Crystal; Theory; Remark; Work of separation [J/m²]
nickel(111) deposited on Ti-terminated Ti2AlN(0001); ML-r2SCAN+rVV10; this method failed a lab check; 5.62
copper(001) deposited on pentamolybdenum trisilicide (101); ML-r2SCAN+rVV10; this method failed a lab check; 3.55
potassium(110) deposited on lanthanum oxyorthosilicate (100); ML-r2SCAN+rVV10; this method failed a lab check; 0.53
Sb(0001) on WO2(111) (tugarinovite structure); ML-r2SCAN+rVV10; this method failed a lab check; 0.68
gallium(010) deposited on Sn-terminated zirconium tin carbide (0001); ML-r2SCAN+rVV10; this method failed a lab check; 1.86
bismuth(0001) deposited on nickel germanide (210); ML-r2SCAN+rVV10; this method failed a lab check; 0.93
cerium(111) deposited on rutile-type titanium dioxide (100); ML-r2SCAN+rVV10; this method failed a lab check; 2.11
lead(111) deposited on indium tantalate (−111); ML-r2SCAN+rVV10; this method failed a lab check; 0.55